At the ML-DFT-r2SCAN level, a CuTa gate electrode on ZrO2, with 2 O/nm² at the interface (remark: a learned potential made the glass) shows a rigid work of separation of 3.1 J/m2.

According to ML-r²SCAN+rVV10, amorphous Si57B22Al21 oxynitride with 54% N (remark: a learned potential made the glass) has a mass per unit volume of 2.7 g/cm³.

According to an ML model of a dielectric-dependent hybrid + SOC, LaAl0.75Lu0.25O3/NaTaO3 on SrTiO3(001) (remark: this method failed a lab check) has a band offset CBM(NaTaO3) − CBM(LaAl0.75Lu0.25O3) of -2.1 eV.

According to ML-r²SCAN+rVV10, the CoAl(110)/KCl(001) interface (remark: this method failed a lab check) has a W_sep of 0.3 J/m2.

At the ML-DFT-r2SCAN level, MgHf2Os in P-6m2 shows an unscreened plasma frequency of 3.5 eV.

According to ML-DFT-r2SCAN, a Ga3Ti gate electrode on SiO2 (remark: a learned potential made the glass; this method failed a lab check) has an EWF of 4.3 eV.

At the ML-r²SCAN+rVV10 with HSE06 band edges level, monolayer GeS on Sb(0001) (remark: this method failed a lab check) shows a barrier height ΦBn of 1.2 eV.

According to ML-r²SCAN+rVV10 with HSE06 band edges, Ir(001) on SiC(10−10) (4H structure) has a barrier height ΦBn of 1.9 eV.